{"formula": "InTiWN2", "sg": "Amm2", "xc": "ML-r2SCAN, quasi-harmonic to first order", "mean linear thermal expansion coefficient at 300 K from r2SCAN [ppm/K]": 7.2}
{"formula": "HfTi₂Al₂", "sg": "P4/mbm", "xc": "ML-DFT (r2SCAN)", "average linear thermal expansivity at T = 300 K [ppm/K]": 8.3}
{"formula": "Mg4As2O9", "sg": "P-3c1", "xc": "ML-r2SCAN, quasi-harmonic to first order", "mean linear thermal expansion coefficient at 300 K from r2SCAN [ppm/K]": 8.4}
{"formula": "Fe₃Ga", "sg": "Pm3̄m", "xc": "ML-r2SCAN, quasi-harmonic to first order", "mean linear thermal expansion coefficient at 300 K from r2SCAN [ppm/K]": 12.2}
{"formula": "Ba₅Mg₃O₁₃", "sg": "Im3̄", "xc": "ML-DFT (r2SCAN)", "average linear thermal expansivity at T = 300 K [ppm/K]": 16.7}
{"formula": "Mn₃Co₉Si", "sg": "P6₃/mmc", "xc": "ML-DFT (r2SCAN)", "average linear thermal expansivity at T = 300 K [ppm/K]": 12.6}
{"formula": "RhFeIrGe", "sg": "F4̄3m", "xc": "ML-DFT (r2SCAN)", "average linear thermal expansivity at T = 300 K [ppm/K]": 10.2}
{"formula": "Ba₂Y₂S₅", "sg": "Im3̄", "xc": "ML-DFT (r2SCAN)", "average linear thermal expansivity at T = 300 K [ppm/K]": 11.4}
{"formula": "Sc₇Ti₂Ni₂N₆", "sg": "P3̄1c", "xc": "ML-r2SCAN, quasi-harmonic to first order", "mean linear thermal expansion coefficient at 300 K from r2SCAN [ppm/K]": 8.4}
{"formula": "CdBiAsS", "sg": "P3m1", "xc": "ML-r2SCAN+rVV10, quasi-harmonic to first order", "mean linear thermal expansion coefficient at 300 K from r2SCAN [ppm/K]": 6.2}
{"formula": "Ca₂U₄RhAuN₇", "sg": "P3m1", "xc": "ML-r2SCAN, quasi-harmonic to first order", "mean linear thermal expansion coefficient at 300 K from r2SCAN [ppm/K]": 8.2}
{"formula": "CoAlO3", "sg": "C2/m", "xc": "ML-DFT (r2SCAN)", "average linear thermal expansivity at T = 300 K [ppm/K]": 4.3}
{"formula": "GaNbO₄", "sg": "P2/c", "xc": "ML-DFT (r2SCAN)", "average linear thermal expansivity at T = 300 K [ppm/K]": 6.0}
{"formula": "Y₂FeZn₁₆", "sg": "R3m", "xc": "ML-r2SCAN, quasi-harmonic to first order", "mean linear thermal expansion coefficient at 300 K from r2SCAN [ppm/K]": 18.1}
{"formula": "wurtzite-derived Mg₂PN₃", "xc": "ML-DFT (r2SCAN)", "average linear thermal expansivity at T = 300 K [ppm/K]": 5.4}
{"formula": "RbSc₅Sn₄O₁₂", "sg": "I4̄2d", "xc": "ML-DFT (r2SCAN)", "average linear thermal expansivity at T = 300 K [ppm/K]": 6.8}
{"formula": "Sc₄Ti₁₅Ge₅", "sg": "Cm", "xc": "ML-r2SCAN, quasi-harmonic to first order", "mean linear thermal expansion coefficient at 300 K from r2SCAN [ppm/K]": 9.2}
{"formula": "NiTe9Pt6Au3", "sg": "Cmmm", "xc": "ML-DFT (r2SCAN)", "average linear thermal expansivity at T = 300 K [ppm/K]": 8.8}
{"formula": "LiSr2Si", "sg": "P21/m", "xc": "ML-r2SCAN, quasi-harmonic to first order", "mean linear thermal expansion coefficient at 300 K from r2SCAN [ppm/K]": 18.9}
{"formula": "MgSeO₄", "sg": "Pnma", "xc": "ML-r2SCAN+U", "average linear thermal expansivity at T = 300 K [ppm/K]": 13.9}
{"formula": "Na₂EuMgSb₂", "sg": "Pmc2₁", "xc": "ML-DFT (r2SCAN)", "average linear thermal expansivity at T = 300 K [ppm/K]": 20.7}
{"formula": "ThCrGa3Si", "sg": "P6/mmm", "xc": "ML-r2SCAN, quasi-harmonic to first order", "mean linear thermal expansion coefficient at 300 K from r2SCAN [ppm/K]": 14.5}
{"formula": "W₁₂MgPbSi₄C₆", "sg": "P6̄", "xc": "ML-r2SCAN, quasi-harmonic to first order", "mean linear thermal expansion coefficient at 300 K from r2SCAN [ppm/K]": 5.9}
{"formula": "BaTi₂MnWO₈", "sg": "I4₁/a", "xc": "ML-DFT (r2SCAN)", "average linear thermal expansivity at T = 300 K [ppm/K]": 7.7}